Learned estimates of DFT results for known or invented materials:

At the ML-r²SCAN with HSE06 band edges level, IrSn2 on 3C-SiC(001) (remark: this method failed a lab check) shows a Schottky barrier to the conduction band of 0.75 eV.